## a-SiO2/a-HfO2 interface with Cs–Sn oxide interlayer (cation ratio 75:25)
ML-r²SCAN results
remark: a learned potential made the glass; this method failed a lab check; the HfO2 is largely crystalline
Vth change: -1.749 V